Estimates from a network trained on simulations for possibly hypothetical materials (not calculations):

When tetragonal ordered AlIn0.5Ga1.5Ag2 [P-4m2, #115] is calculated with ML-r2SCAN, the resistivity scaling figure of merit ρλ for the best axis is 9.6 ×10⁻¹⁶ Ω m².
When hexagonal SrGe2Al5 [P6_3mc, #186] is calculated with ML-r2SCAN, the resistivity scaling figure of merit ρλ for the best axis is 17.2 ×10⁻¹⁶ Ω m².
When tetragonal Ta12Mn5Al2Co2 [I4mm, #107] is calculated with ML-r2SCAN, the resistivity scaling figure of merit ρλ for the best axis is 18.9 ×10⁻¹⁶ Ω m².
We ran ML-r2SCAN on trigonal HfCuGe2Pt4 [P-3m1, #164] and found that its resistivity scaling figure of merit ρλ for the best axis is 11.5 ×10⁻¹⁶ Ω m².
We ran ML-r2SCAN on rhombohedral ordered SnTe0.5S0.5 [R-3m, #166] and found that its resistivity scaling figure of merit ρλ for the best axis is 395 ×10⁻¹⁶ Ω m².
When orthorhombic Y2Cu3Si [Fmmm, #69] is calculated with ML-r2SCAN, the resistivity scaling figure of merit ρλ for the best axis is 13.8 ×10⁻¹⁶ Ω m².
We ran ML-r2SCAN on orthorhombic Ti3Pd4Ge2Th2 [Immm, #71] and found that its resistivity scaling figure of merit ρλ for the best axis is 19.0 ×10⁻¹⁶ Ω m².
We ran ML-r2SCAN on hexagonal Ti6NiAs2 [P-62m, #189] and found that its resistivity scaling figure of merit ρλ for the best axis is 7.7 ×10⁻¹⁶ Ω m².
When La2Rh3YSi4 [P-4m2] is calculated with ML-r2SCAN, the resistivity scaling figure of merit ρλ for the best axis is 12.1 ×10⁻¹⁶ Ω m².
When tetragonal La3Ta2Si2N4 [I4/mmm, #139] is calculated with ML-r2SCAN, the resistivity scaling figure of merit ρλ for the best axis is 19.7 ×10⁻¹⁶ Ω m².
When orthorhombic Ga3VRu4 [Pmmm, #47] is calculated with ML-r2SCAN, the resistivity scaling figure of merit ρλ for the best axis is 9.4 ×10⁻¹⁶ Ω m².
When monoclinic ordered Zr0.5Hf0.5YN2 [P2/m, #10] is calculated with ML-r2SCAN, the resistivity scaling figure of merit ρλ for the best axis is 12.0 ×10⁻¹⁶ Ω m².